Estimated by a model fitted to DFT

Crystal	Theory	Remark	Result
Pb3O4(100) on SrTiO3(110)	surrogate r²SCAN+rVV10	-	interface separation energy 1.2 J m-2
NbGa3(001) on PdGe(011)	surrogate r²SCAN+rVV10	-	interface separation energy 2.1 J m-2
ScAl3(110) on TaP(101)	surrogate r²SCAN+rVV10	-	interface separation energy 2.6 J m-2
ZrPtGe(100) on CrB(111)	surrogate r²SCAN+rVV10	-	interface separation energy 3.5 J m-2
Zn2V2O7(110) on Sm2O2S(0001)	surrogate r²SCAN+rVV10	-	interface separation energy 1.2 J m-2
Cu2HgSiTe4(001) on FeGa3(001)	surrogate r²SCAN+rVV10	-	interface separation energy 1.2 J m-2
Ce(111)/rutile-type IrO2(110) interface	surrogate r²SCAN+rVV10	this method has passed no lab check, and failed one on pairs that react	work of interfacial separation per unit area 5.3 J m-2
Pb(100) on perovskite CaSnO3(010)	surrogate r²SCAN+rVV10	this method failed a lab check: work of separation	interface separation energy 0.9 J m-2